LaSi3N5 (P212121), neutral V_N defect, N-rich; ML-r2SCAN; defect formation enthalpy ΔHf: 4.5 eV
O solute in Cu at 700 K; ML-r2SCAN; free energy of solute segregation to grain boundaries: -0.8 eV
melt-quenched amorphous Si0.47Zr0.39Al0.14O1.93; ML-r2SCAN with HSE06's shift (remark: a learned potential made the glass; this method failed a lab check); estimated Tauc gap energy ET: 5.6 eV
Zn4V2O9 (zinc vanadium oxide) (P21), Pt_Zn defect; ML-HSE06 (remark: further charges may be stable); (+1/0) CTL above the VBM: 2.2 eV